These calculated values have been blurred a little, so none is exact.

We consider diffusion of Ti-site Sn via Ti vacancies in C54 Si2Ti, for which the approximate r2SCAN highest transition-state energy among solute hops is about 1.08 eV.
The approximate HSE06 functional places the highest transition-state energy among solute hops for Zr migration by the vacancy mechanism in AlN (P63mc, wurtzite, on Al's site, paired with a vacancy of Al, charge -2) at about 0.13 eV.
For reference, the approximate HSE06 highest transition-state energy among solute hops for F migration by the vacancy mechanism in Al2O3 (R-3c, corundum, on O's site, paired with a vacancy of O, charge +1) (remark: At the highest saddle the closed shell isn't the lowest electronic state) is about 4.7 eV.
The approximate HSE06 data give the highest transition-state energy among solute hops for S migration by the vacancy mechanism in ZrSiO4 (I41/amd, zircon-type, on O's site, paired with a vacancy of O, charge 0) (remark: At the highest saddle the closed shell isn't the lowest electronic state) as about 4.06 eV.
For diffusion of Nb-site Ti via Nb vacancies in Nb, the highest transition-state energy among solute hops expected from approximate r2SCAN is about 0.8 eV.
If you need the highest transition-state energy among solute hops for diffusion of Pt-site W via Pt vacancies in Pt, approximate r2SCAN gives about 2.7 eV.
For diffusion of S-site O via S vacancies in bulk 2H-MoS2 (q = 0) (remark: At the highest saddle the closed shell isn't the lowest electronic state; If the spin changes on the way, to 2 unpaired electrons, the barrier in r2SCAN could be as low as 2.74 eV; If the spin changes on the way, to 2 unpaired electrons, the barrier in HSE06 could be as low as 2.54 eV), the highest transition-state energy among solute hops at the approximate r2SCAN level of theory is about 2.70 eV.
For Ga migration by the vacancy mechanism in La2O3 (P-3m1, hexagonal, on La's site, paired with a vacancy of La, charge -3), the approximate HSE06 highest transition-state energy among solute hops is 0.8 eV.
